* C (No. 194), dilute F substitutional: ML-r2SCAN+rVV10 heat of solution from its element 4.6 eV